To the reader: each result here is what a machine-learned model estimates the named functional would give, not a calculation or measurement. Some random noise has been added.

With exchange and correlation described by estimated r2SCAN, the bulk-to-interface segregation energy for substitutional Mg on the Si site sitting between the Nb (bcc) film and the Si(110) surface (remark: an idealized interface) is -2.9 eV.
For the interface segregation energy of an extra Mn atom between lattice sites at the Si(110) face beneath a layer of Os (remark: an idealized interface), estimated r2SCAN yields -2.03 eV.
Note that the estimated r2SCAN dopant segregation energy (best interface site relative to the semiconductor interior, negative if the interface is preferred) for an extra Na atom between lattice sites in the interfacial region of amorphous Ba0.8La0.2O1.1/Si(001) (remark: an idealized interface; a learned potential made the glass) is about -2.0 eV.
In the estimated HSE06 description of the N interstitial adjacent to Nb occupying one W site in bulk 2H-WSe2, the pair binding energy (neutral charge states, negative if unbound) is 1.15 eV.
Estimated binding energy for a complex of one S atom in place of a host O atom and a single Ag interstitial at nearest-neighbour separation in rutile GeO2 (remark: all defects neutral) (estimated HSE06): 0.1 eV.
The estimated r2SCAN+rVV10 functional places the separation energy per unit area (after relaxation, impurity kept on the side that minimizes the energy) for a layer of Zn(0001) on a substrate of C-ended WC(0001) (tungsten carbide structure) with B impurities at 5.9e14 cm⁻² sandwiched between them (remark: this method has passed no lab check, and failed one on pairs that react) at about 1.2 J/m².
Question: For an overlayer of Sr(001) on rock salt-type TiC(001) with Ti at a dose of 6.2e14 cm^-2 at the buried interface (remark: this method has passed no lab check, and failed one on pairs that react), what is the work of separation (relaxed separated slabs minus the joined interface, per unit area, with the impurity on its preferred side) in estimated r2SCAN+rVV10? Answer: about 1.45 J/m².
We report the estimated HSE06 trap binding energy (last interstitial only, all species neutral, positive if trapped) for the C interstitial added to the InV complex in Si (Fd-3m) as 5.0 eV.
The estimated HSE06 functional places the neutral-pair binding energy (positive when the pair is more stable than its separate neutral parts) for a complex of Se on the N sublattice and Au occupying one B site at nearest-neighbour separation in bulk hexagonal BN at 6.9 eV.
With the estimated HSE06 functional, the sequential binding energy (energy with which the preformed neutral cluster holds one further neutral interstitial) for a complex of one vacancy and two Bi on adjoining lattice sites in Si (Fd-3m) after capturing one Cr atom in an interstitial position works out to 2.28 eV.
Estimated HSE06 | P occupying one O site and Li on the Al sublattice in adjacent positions in the α-Al2O3 lattice | neutral-state binding energy | about 3.24 eV
For Zr at an interstitial site at the junction of Ni2Si and Ge(110) (remark: an idealized interface), the estimated r2SCAN segregation energy is -2.3 eV.
Based on estimated r2SCAN, the interfacial segregation energy for an interstitial Mo atom at the interface between Lu and Si(110) (remark: an idealized interface) is estimated at about -1.8 eV.
For the neutral binding energy (referenced to the two isolated neutral defects, positive if pairing is favoured) of Fe at a site normally held by Ge next to a vacant lattice site in Ge (Fd-3m), estimated HSE06 yields 1.4 eV.
Estimated r2SCAN bulk-to-interface transfer energy (dopant energy at the best interface site minus that in the semiconductor) for the H_i defect at the Ge(001) face beneath a layer of amorphous Zr0.8Sc0.2O1.9 (remark: an idealized interface; a learned potential made the glass): about -1.34 eV.
For the vacancy-dopant cluster C4V in germanium with interstitial Li attached (remark: all defects neutral), the interstitial trapping energy at the estimated HSE06 level of theory is 2.8 eV.
Turning to Fe at an interstitial site added to a vacancy decorated with four Al on adjacent substitutional sites in germanium (remark: all defects neutral), the estimated HSE06 incremental interstitial binding energy amounts to 1.9 eV.
Evaluating the best-site segregation energy for Sb substituting for Si at the boundary between Si(111) and a film of Zr2Si (remark: an idealized interface) with estimated r2SCAN gives -0.5 eV.
